Estimates, from a fitted model

Note that the room-temperature ML-estimated refractive index of potassium calcium trifluoride is 1.4. Note that the room-temperature ML-estimated refractive index of NaBTi3O8 is 2.1.